Estimates from a network trained on simulations (not simulated directly):

With ML-r2SCAN meta-GGA, we obtain for Pb<sub>2</sub>ZrTiSe<sub>6</sub> [Cc] an E(VB) − E(VB−1) of 0.141 eV.
Calculations on Ra<sub>3</sub>Ta<sub>6</sub>Si<sub>4</sub>O<sub>26</sub> [P-62m] with ML-r2SCAN meta-GGA yield an E(VB) − E(VB−1) of 0.001 eV.
Calculations on SrSb<sub>2</sub> [Pnnm] with ML-r2SCAN meta-GGA yield an E(VB) − E(VB−1) of 0.026 eV.
Calculations on Cs<sub>5</sub>Pm<sub>2</sub>Se<sub>2</sub>Br<sub>7</sub> [I4/mcm] with ML-r2SCAN+rVV10 yield an E(VB) − E(VB−1) of 0.000 eV.
With ML-r2SCAN+rVV10, we obtain for FrLiMgPo<sub>2</sub> [I-4m2] an E(VB) − E(VB−1) of 0.003 eV.
With ML-r2SCAN+rVV10, we obtain for C8H18O12U [P-1] an E(VB) − E(VB−1) of 0.015 eV.
With ML-r2SCAN meta-GGA, we obtain for Ba<sub>3</sub>Zr<sub>3</sub>Ag<sub>6</sub>TeO<sub>15</sub> [Pm] an E(VB) − E(VB−1) of 0.064 eV.
With ML-r2SCAN meta-GGA, we obtain for Na4SrSi3O9 [Ama2] an E(VB) − E(VB−1) of 0.002 eV.
With ML-r2SCAN+rVV10, we obtain for Li<sub>3</sub>Ba<sub>3</sub>AsP<sub>2</sub> [P-62m] an E(VB) − E(VB−1) of 0.088 eV.
Calculations on Na<sub>3</sub>Li<sub>3</sub>HgBr<sub>8</sub> [R-3m] with ML-r2SCAN+rVV10 yield an E(VB) − E(VB−1) of 0.003 eV.
Calculations on Sr<sub>2</sub>Zr<sub>2</sub>O<sub>7</sub> [Imma] with ML-r2SCAN meta-GGA yield an E(VB) − E(VB−1) of 0.005 eV.
With ML-r2SCAN+rVV10, we obtain for C<sub>6</sub>H<sub>8</sub>FeIO<sub>3</sub>P [C2/c] an E(VB) − E(VB−1) of 0.000 eV.
Calculations on C<sub>8</sub>Li<sub>7</sub>N<sub>3</sub>O<sub>3</sub> [Cc] with ML-r2SCAN+rVV10 yield an E(VB) − E(VB−1) of 0.001 eV.
With ML-r2SCAN meta-GGA, we obtain for Nd2OSeF2 [R-3m] an E(VB) − E(VB−1) of 0.002 eV.
With ML-r2SCAN meta-GGA, we obtain for LiAg<sub>3</sub>Mo<sub>2</sub>O<sub>8</sub> [R-3] an E(VB) − E(VB−1) of 0.001 eV.
With ML-r2SCAN meta-GGA, we obtain for Be<sub>2</sub>SeS [I-42d] an E(VB) − E(VB−1) of 0.000 eV.
With ML-r2SCAN+rVV10, we obtain for Fr<sub>2</sub>KTaGa<sub>6</sub>Te<sub>13</sub> [I-42m] an E(VB) − E(VB−1) of 0.006 eV.
With ML-r2SCAN+rVV10, we obtain for C<sub>11</sub>H<sub>15</sub>Cl<sub>3</sub>O<sub>3</sub>S [P-1] an E(VB) − E(VB−1) of 0.025 eV.
Calculations on Hf<sub>2</sub>ThTe<sub>6</sub> [C2/m] with ML-r2SCAN+rVV10 yield an E(VB) − E(VB−1) of 0.019 eV.
Calculations on NaAs4O6At [P6/mmm] with ML-r2SCAN+rVV10 yield an E(VB) − E(VB−1) of 1.197 eV.
With ML-r2SCAN+rVV10, we obtain for Fr<sub>3</sub>NaCl<sub>4</sub> [Cmmm] an E(VB) − E(VB−1) of 0.002 eV.
With ML-r2SCAN+rVV10, we obtain for C<sub>11</sub>H<sub>14</sub>ClNAsS [P2<sub>1</sub>] an E(VB) − E(VB−1) of 0.004 eV.
With ML-r2SCAN meta-GGA, we obtain for AgSnF5·H2O [Pc] an E(VB) − E(VB−1) of 0.003 eV.
Calculations on Rb<sub>3</sub>MgSn<sub>2</sub>Cl<sub>9</sub> [P-3m1] with ML-r2SCAN+rVV10 yield an E(VB) − E(VB−1) of 1.847 eV.